Approximate values from a learned model for materials that may not exist (not simulated directly)

crystal, symmetry, system, method, result
"CaMg2As2(0001)/SrS2(001) stack, lattice match 2", -, -, ML-r2SCAN+rVV10 with HSE06 band edges, valence offset (film less substrate) 1.2 eV
H4S2TiZr, No. 1, -, ML-r2SCAN meta-GGA, mean lattice thermal conductivity with one isotope of each element at 300 K by the Boltzmann equation in r2SCAN 12 W/(m K)
LuSi/Ga2AsP(110) contact, -, -, ML-r2SCAN meta-GGA, interface energy -0.3 J/m²
Ti3Re2Cd, P4/mmm, (101) surface, an ML model of the study of adsorption in HSE06 (starting from r2SCAN's structures), adsorption energy of OH by HSE06 -2.0 eV